Calculated results with some random noise added

According to approximate r2SCAN, the -1 state of F on interstitial sites in crystalline InGaZnO4, with Ga and Zn ordered in rows has a rate-limiting migration barrier (along [0 1 0]) of 1.08 eV.
At the approximate HSE06 level, a complex of Ca at a Hf site and interstitial Cu in monoclinic HfO2 shows a complex binding energy, Ca_Hf(-2) + Cu_i(+1) → Ca_Hf–Cu_i(-1) of 0.93 eV.
At the approximate HSE06 level, the S_Si substitutional defect in the first coordination shell of the Cl_i defect in silicon (remark: the host may rearrange around S_Si–Cl_i(-1); at or just beyond a band edge in HSE06) shows a 0/-1 level, VBM-referenced of 0.87 eV.
At the approximate r2SCAN level, the 0 state of He(i) in AlN (wurtzite) shows a long-range migration barrier (along [0 0 1]) of 1.6 eV.